# A fitted model's guesses for real and hypothetical materials (not calculations)

compound; space group; system; theory; remark; result
BiOCl (001) with a NbAs (001) overlayer; -; -; ML-r²SCAN+rVV10 with HSE06 band edges; this method failed a lab check; n-type Schottky barrier 0.01 eV
(0001)-oriented Si2WN4 surface; No. 194; -; ML-r²SCAN+rVV10; -; ionisation energy 5.24 eV
Ca3Cu2O4Br2 homobilayer; -; -; ML-r²SCAN+rVV10; this method failed a lab check; interlayer separation energy 0.301 J m-2
Mg2SeS; No. 115; -; ML-r²SCAN; without LO-TO splitting; maximum zone-center phonon frequency (no LO-TO splitting) 336 1/cm
PtSe2 (0001)/TiO2 (110) (P42/mnm) stack, lattice match 4; -; -; ML-r²SCAN+rVV10; this method failed a lab check; work of interfacial separation 0.30 J m-2
LiAgBeSiS4; Pc; Si on Li's site, in the growth that favours it most; ML-r²SCAN+rVV10 with HSE06 band edges; further charges may be stable; defect formation enthalpy with the Fermi energy at midgap 3.05 eV
Sc3WO6; No. 206; -; ML-HSE06; -; predicted Eg 2.20 eV
monolayer α-In2Se3 (tetrahedral In down) on Bi(0001); -; -; ML-r²SCAN+rVV10; -; unrelaxed work of adhesion 0.24 J m-2